Surrogate-model predictions

Task: estimate the estimated r²SCAN+rVV10 result for Pnma GaO2H (100) on a P-3m1 BaMg2P2 (0001) substrate.
Answer: ideal work of separation (W_sep) 0.7 J/m²

Q: What does estimated r²SCAN+rVV10 give for R-3m PtCoO2 (0001) on a Pm-3n tungsten (111) substrate?
A: The ideal work of separation (W_sep) is 7 J/m².